- HfTaMn2Pd2Al2 [P-4m2]: ML-r²SCAN maximum spin moment within an atomic sphere 2.82 μB
- CaLaAsS [R3m, No. 160]: ML-r2SCAN+rVV10 and r2SCAN magnitude of the hydrostatic piezoelectric coefficient d_h 0.60 pC/N
- Sc2Ti3Ge4 [P2_1/c, No. 14]: ML-r²SCAN transverse sound velocity 3.73 km s⁻¹
- Mg2AgAl [P4/mmm, No. 123]: ML-r²SCAN visible light transmission (VLT) through a 10 nm film 19.7 %